orthorhombic AlCo₃SnMo₃N₆ (space group Pmmn) was studied in ML-rev-vdW-DF2, where its ΔHf equals -0.49 eV/atom. Within ML-HSE06+SOC, the Al₀.₈₁₂₅Ga₀.₁₈₇₅As₀.₄₃₇₅P₀.₅₆₂₅/In₀.₀₆₂₅Al₀.₉₃₇₅As₀.₅₆₂₅P₀.₄₃₇₅ heterojunction, strained to GaP (001) (remark: this method failed a lab check) is found to have a CBO (second layer relative to the first layer) of -0.08 eV. A (1 0 0) slab of monoclinic Y₆Rh₅In (space group C2/m) was studied in ML-DFT (PBEsol), where its workfunction equals 3.40 eV. a Cd(0001)/rutile-structured RuO₂(101) stack was studied in ML-r²SCAN+rVV10 (remark: this method failed a lab check), where its ideal work of separation equals 1.25 J/m². Within ML-r²SCAN with HSE06 band edges, Co in contact with Si(100) (remark: this method failed a lab check) is found to have an electron injection barrier of 0.58 eV. the NaSbO₃/BaSn₀.₂₅Ti₀.₇₅O₃ heterojunction, strained to LSAT (001) was studied in an ML model of a dielectric-dependent hybrid+SOC (remark: this method failed a lab check), where its CBO (second layer relative to the first layer) equals 0.89 eV. hexagonal Zr₃V₂Ga₃ (space group P6₃/mcm) was studied in ML-r2SCAN meta-GGA, where its ħω_p equals 1.65 eV. monoclinic Rh₂ZrI₄ (space group C2/m) was studied in ML-r2SCAN meta-GGA, where its bulk modulus B0 equals 18.9 GPa. Within ML-r2SCAN meta-GGA, amorphous SiO2/HfO2 with an oxide layer of 75% Pr and 25% Yb (remark: a learned potential made the glass; this method failed a lab check; the HfO2 is largely crystalline) is found to have a threshold voltage shift ΔVth of -0.533 V. Within ML-r²SCAN with hybrid band edges, an a-Dy₀.₉Zn₀.₁O₁.₆₃Sn₀.₁₈ gate dielectric on GaN (remark: a learned potential made the glass; this method failed a lab check; 4f levels left out) is found to have a CBO (insulator relative to the semiconductor) of 0.51 eV. Within ML-r2SCAN meta-GGA, tetragonal LaFeZnBa₂ (space group P4/mmm) is found to have a bulk modulus B0 of 23.8 GPa. Within ML-r²SCAN with HSE06 band edges, iridium substituting for yttrium in cubic Y₃Al₅O₁₂ (space group Ia3̄d) (remark: further charges may be stable) is found to have an acceptor ionization energy (0/-1) of 4.00 eV.